Surrogate-model predictions

ML-predicted r2SCAN+rVV10 gives tetragonal CdGeAs₂(101) on a zircon-type HfSiO₄(100) substrate an ideal work of separation (W_sep) of 0.51 J/m2.